Estimated by a model fitted to DFT

hexagonal Ti5Si3 (0001) grown on orthorhombic K2S3 (110) was studied in ML-r²SCAN+rVV10 (remark: this method failed a lab check: work of separation), where its ideal work of separation (W_sep) equals 3 J/m2.
Within ML-r²SCAN+rVV10, NaTl-type LiGa (110) grown on C15 YRh2 (110) is found to have an ideal work of separation (W_sep) of 2.7 J/m2.
Within ML-r²SCAN+rVV10, I4/mmm In(110) on Pmn21 Cu2MgSiSe4(010) (remark: this method failed a lab check: work of separation) is found to have an ideal work of separation (W_sep) of 0.4 J/m2.
Within ML-r²SCAN+rVV10, tetragonal MoSi2 (101) grown on cubic PbS (100) (remark: this method failed a lab check: work of separation) is found to have an ideal work of separation (W_sep) of 1.3 J/m2.
hexagonal NiSb (10-11) grown on hexagonal Re (0001) was studied in ML-r²SCAN+rVV10, where its ideal work of separation (W_sep) equals 3.2 J/m2.
Pmmn TaNi3(001) on Cmcm Ca3VN3(001) was studied in ML-r²SCAN+rVV10 (remark: this method failed a lab check: work of separation), where its ideal work of separation (W_sep) equals 2.5 J/m2.
Within ML-r²SCAN+rVV10, tetragonal ZnGeAs2 (100) grown on PbFCl-type LaSF (001) is found to have an ideal work of separation (W_sep) of 0.9 J/m2.
fcc Al (111) grown on hexagonal NiAs (10-10) was studied in ML-r²SCAN+rVV10, where its ideal work of separation (W_sep) equals 1.6 J/m2.
P-6m2 TaN(10-11) on P4/mmm CoPt(100) was studied in ML-r²SCAN+rVV10, where its ideal work of separation (W_sep) equals 4.9 J/m2.
Within ML-r²SCAN+rVV10, cubic LaSe (100) grown on trigonal BaZnO2 (01-12) (remark: this method failed a lab check: work of separation) is found to have an ideal work of separation (W_sep) of 1.4 J/m2.
Pm-3m YPt3(110) on Pm-3m BaZrO3(100) was studied in ML-r²SCAN+rVV10 (remark: this method failed a lab check: work of separation), where its ideal work of separation (W_sep) equals 2 J/m2.
La (111) on a LaInO3 (010) substrate was studied in ML-r²SCAN+rVV10 (remark: this method failed a lab check: a work of adhesion's change between two substrates), where its separation work equals 3.9 J/m2.